Compound, Symmetry, System, Theory, Result
Mg₂SeO, "Pnnm, #58", at a temperature of 300 K, ML-r2SCAN+rVV10, isotopically pure lattice thermal conductivity 6 W/(m K)
Ag(001) on GeO2(100) (rutile structure), -, -, ML-r2SCAN+rVV10 with HSE06 band edges, electron barrier -0.3 eV